# Surrogate-model predictions for materials that may not exist (not first-principles results)

Y$_{4}$AsTe$_{2}$Fe [#174] by ML-r²SCAN+rVV10 -> minimum unscreened ħω_p over polarizations 1.07 eV
Rh$_{2}$Zn [#62] by ML-r2SCAN meta-GGA -> minimum unscreened ħω_p over polarizations 2.85 eV
Ba$_{4}$AlZn$_{2}$Si$_{5}$ [#161] by ML-r2SCAN meta-GGA -> minimum unscreened ħω_p over polarizations 0.85 eV
Pd5Mg2Au [Pbam] by ML-r2SCAN meta-GGA -> minimum unscreened ħω_p over polarizations 4.69 eV
Pt$_{6}$SiBi [#123] by ML-r2SCAN meta-GGA -> minimum unscreened ħω_p over polarizations 2.80 eV
HfPd$_{6}$Cu$_{5}$ [#64] by ML-r2SCAN meta-GGA -> minimum unscreened ħω_p over polarizations 3.93 eV
Sr$_{3}$Ag$_{4}$Sn$_{2}$ [#12] by ML-r2SCAN meta-GGA -> minimum unscreened ħω_p over polarizations 1.92 eV
Ba$_{2}$La$_{4}$Bi$_{3}$N$_{2}$ [#139] by ML-r²SCAN+rVV10 -> minimum unscreened ħω_p over polarizations 0.25 eV
Co$_{4}$Rh$_{5}$Pt [#164] by ML-r2SCAN meta-GGA -> minimum unscreened ħω_p over polarizations 3.90 eV
Ba6NiAl2 [P-62m] by ML-r2SCAN meta-GGA -> minimum unscreened ħω_p over polarizations 1.40 eV
LaAgAu [#187] by ML-r2SCAN meta-GGA -> minimum unscreened ħω_p over polarizations 4.24 eV
In$_{4}$Ir$_{5}$ [#139] by ML-r2SCAN meta-GGA -> minimum unscreened ħω_p over polarizations 2.97 eV
Nb$_{36}$Fe$_{2}$Ge$_{9}$Ru [#99] by ML-r2SCAN meta-GGA -> minimum unscreened ħω_p over polarizations 2.28 eV
Ta4Nb4ZnCuC2 [Pmma] by ML-r2SCAN meta-GGA -> minimum unscreened ħω_p over polarizations 2.20 eV
Cu3V8Al [P3m1] by ML-r2SCAN meta-GGA -> minimum unscreened ħω_p over polarizations 1.89 eV
BaBi2P [C2/m] by ML-r²SCAN+rVV10 -> minimum unscreened ħω_p over polarizations 1.45 eV